Approximate values from a learned model.

- CsErZnS3 in Cmcm: ML-r2SCAN+rVV10 (remark: without LO-TO splitting) top zone-centre optical mode 340 cm^-1
- Tl2AuCuCl6 in C2: ML-r2SCAN+rVV10 effective mass of electrons 0.93 mₑ
- Rb2CrO3(SeO3) in P213, at 300 K: ML-r2SCAN isotopically pure κph 0.69 W/(m K)
- ZnGa2GeN4 in Pc: ML-r2SCAN+rVV10 B0 197 GPa
- PdGa contact on ZnSe (001): ML-r2SCAN interfacial energy σ 1.07 J/m2
- Na4La3VO8 in R-3m: ML-r2SCAN+U effective mass of electrons 8.4 mₑ
- monolayer MoS2 on Cu(100): ML-r2SCAN+rVV10 Wad (unrelaxed) 1.12 J/m2
- CsBO2 in P41: ML-r2SCAN hole mass 12.3 mₑ